Surrogate-model predictions

surrogate HSE06 run on polar orthorhombic HfO2, substitutional W on the Hf site in the first coordination shell of a single Li interstitial (remark: shallow levels aren't counted) finished: E(-2/-3) − E_VBM = 5.09 eV